* K3Rh9In3Sn8 (Pmm2): ML-DFT (r2SCAN) shear modulus G 20.5 GPa
* amorphous Ge46Te30S20Se4: ML-r2SCAN+rVV10 (remark: a learned potential made the glass) E_form -0.04 eV/atom
* CdPdF6 (R-3), Cd_Pd–Pd_Cd double antisite, charge: 0: ML-DFT (r2SCAN) energy required to interchange two atoms on nearby lattice sites 2.98 eV
* FeGaAl2 (P2): ML-r2SCAN+rVV10 CBM effective mass 1.71 m0